Estimates, from a fitted model

For each compound: ML-estimated Poisson's ratio; ML-estimated polycrystalline bulk modulus [GPa]; ML-estimated thermal conductivity λ [W/(m K)]
Dy2 O7 Zr2 = 0.27 170 1.94
H2 S2 Sr1 = 0.29 21 3.91
CeSnS4 = 0.28 52 1.17
Zr₀.₈Sc₀.₂ = 0.32 80 15.8
Mo1 Nb1 Ti1 = 0.36 180 28.3
Cr5GeC2 = 0.24 210 7.1
Hf1 Nb1 O1 S1 = 0.29 180 8.9
Cs3 H9 Hf3 Sb11 = 0.27 19 1.35
BaSm3Al3O10 = 0.24 170 3.71
Sc3 V4 = 0.33 90 11.5
Pd₄Sb₁₀.₅₃Sn₁.₄₇ = 0.33 80 11.1
Ni0.73Cu0.27Co2S4 = 0.32 120 4.73
TiNb4SiO4 = 0.27 220 9.4
Ni4Sb11.1Yb0.9 = 0.28 90 10.0
Al0.8Ni6.004Fe0.316Mo0.88 = 0.30 200 18.3
H1 N3 Zr1 (#14) = 0.30 79 5.1
Nb1 V2 = 0.39 180 14.2
Bi2 Dy4 Ge2 O13 = 0.30 120 1.47
TiB₀.₀₄₉C₀.₉₃₁ = 0.18 240 38.1
Cu5 Si1 = 0.33 140 66
Mn3 N1 O4 Zr2 = 0.29 140 3.75
Al1 Cs1 Se2 (#122) = 0.31 19 1.09
C₂H₅N₉Se (#14) = 0.33 13 1.86
S6Fe23 = 0.35 140 3.23